To the reader: each result here is what a machine-learned model estimates the named functional would give, not a calculation or measurement. Some random noise has been added.

The ML-predicted HSE06 functional places the binding energy (positive if they attract) (between neutral defects) for Ni on Si's site next to interstitial S in zinc-blende SiGe (F-43m, an ordered alloy) at 1.2 eV.
The predicted bulk-to-interface segregation energy for an interstitial Ag atom at an interface site in the In (body-centred tetragonal)/Si(110) stack (remark: an idealized interface), using ML-predicted r²SCAN, is -2.64 eV.
Going by ML-predicted r²SCAN+rVV10, the relaxed work of separation (impurity left on the energetically preferred surface) for an interface holding S impurities at 2.1e14 cm⁻² between Rh(001) and La2SiO5(-101) (remark: this method failed a lab check: a work of adhesion's change between two substrates) should be about 0.9 J/m^2.
The predicted work of separation for Ir(111) on V-ended VB2(0001) with F at a dose of 3.7e14 cm^-2 trapped beneath the film (remark: not checked against measurements), using ML-predicted r²SCAN, is 3.0 J/m^2.
If you need the dopant segregation energy (best interface site relative to the semiconductor interior, negative if the interface is preferred) for C on the Ge sublattice sitting between the Ni3Si film and the Ge(110) surface (remark: an idealized interface), ML-predicted r²SCAN gives about -0.73 eV.
With exchange and correlation described by ML-predicted HSE06, the interstitial binding energy (relative to the existing neutral cluster and a distant neutral interstitial, positive if bound) for the complex formed when an extra Mn atom between lattice sites joins the vacancy-centred SiV cluster in α-Ge is about 4.62 eV.
We consider a pair made of a substitutional C impurity and Li at an interstitial site in Si, for which the ML-predicted HSE06 pair binding energy (neutral defects, energy cost of separating the pair) is 0.1 eV.
The table lists the ML-predicted HSE06 binding energy E$_b$ for neutral defects (energy cost of separating the pair) for a defect pair of oxygen at the germanium position and lithium at the germanium position in zinc blende SiGe (F$\bar{4}$3m, an ordered alloy) as 2.5 eV.
What does ML-predicted HSE06 give for the complex binding energy for neutral defects (positive if bound) of the Bi-Cu pair (Bi<sub>S</sub>–Cu<sub>W</sub>) in 2H-tungsten disulfide? about 0.92 eV.
Q: What is the ML-predicted HSE06 binding energy (positive if they attract) (between neutral defects) for an Au dopant on a Ti site next to a Mg dopant on a Ti site in rutile O2Ti? A: 1.40 eV.
At the ML-predicted r²SCAN+rVV10 level, the interfacial work of separation (both surfaces relaxed, impurity retained by the one that binds it more strongly) for a film of Au(001) on MgO(001) with 12.6 S atoms per square nanometre at the interface (remark: this method failed a lab check: a work of adhesion's change between two substrates) is 0.6 J/m^2.
Next is one B atom in place of a host Ge atom at the junction of Ta and Ge(111) (remark: an idealized interface), where ML-predicted r²SCAN puts the interface segregation energy at about -1.0 eV.
